Estimates for ideal, clean interfaces

Compound; Theory; Remark; Work of separation [J/m²]
cubic HfB12 (100)/cubic YNi2 (100) junction; ML-r²SCAN+rVV10; -; 5.24
I4/mcm Mo5Ge3(110) on Fddd TiSi2(010); ML-r²SCAN+rVV10; -; 3.69
orthorhombic Ir2Si (100)/rhombohedral LiPb (11-20) junction; ML-r²SCAN+rVV10; -; 2.78
Ca(111) on Ti2N(110) (anti-rutile structure); ML-r²SCAN+rVV10; this method has passed no lab check, and failed one on pairs that react; 1.87
Fm-3m Pb(111) on I41/amd YSi2(101); ML-r²SCAN+rVV10; -; 1.35
Fm-3m Cu(111) on Pnma Ni3B(001); ML-r²SCAN+rVV10; -; 3.87
hexagonal Lu (0001)/tetragonal CoPt (101) junction; ML-r²SCAN+rVV10; -; 4.29
cubic Ir (111)/hexagonal Ti3SiC2 (0001) junction; ML-r²SCAN+rVV10; -; 6.29
hexagonal WSe2 (0001)/tetragonal Ca4Bi2O (001) junction; ML-r²SCAN+rVV10; -; 0.39
I41/amd Sn(110) on Fm-3m RbF(100); ML-r²SCAN+rVV10; this method failed a lab check: work of separation; 0.26
tetragonal TiAl3 (001)/tetragonal Ba3TiS5 (001) junction; ML-r²SCAN+rVV10; this method failed a lab check: work of separation; 1.14
orthorhombic SrSn (001)/hexagonal YCo5 (11-21) junction; ML-r²SCAN+rVV10; -; 2.17